# ML estimates

1. MgRe2Si2 [I4/mmm]: ML-r2SCAN meta-GGA crystal density 9.8 g cm⁻³